Compound	Symmetry	Theory	Bulk modulus [GPa]
Li2HfTe3	P21/m	ML-r²SCAN+rVV10	28.9